formula	space group	method	estimated band gap [eV]
ZrAuZn₂	Fm3̄m	ML-r2SCAN	0.00